Estimates, from a fitted model

Columns: ML-estimated volume per atom [Å³]; ML-estimated enthalpy of formation [eV/atom]; ML-estimated characteristic Debye temperature [kelvin]
H8CBr3O3F3: 13.6 -1.10 205
I-4 TaI4F: 35 -1.00 107
Pbca KCu2P2O7: 13.0 -2.03 359
GaNa₃As₂: 24 -0.54 255
Re₆Cu₄S₁₁: 17.9 -0.50 243
Ga₂Rb₂Si₃O₁₀: 15.0 -2.77 412
Sm₂Ba₃Cl₄O₁₂: 17.0 -1.87 262
GaSrGeH (P3m1, no. 156): 19.6 -0.48 333
H₁₂KN₄NaS₃: 12.1 -0.36 302
Nd₀.₇Pr₀.₃Ga: 26 -0.69 252
In₁.₉₇Bi₀.₀₃Pt: 22 -0.51 210
Pd₁₁Mo₉Rb₂: 16.9 -0.07 284
Cu₃Al₄S₈O₂₇: 11.5 -1.84 487
Mg(Mo3O4)2: 11.5 -1.84 445
Yb₀.₅Mn₀.₅Au₃Al₇: 17.0 -0.42 316
Cu₂CrF₆: 12.1 -2.23 331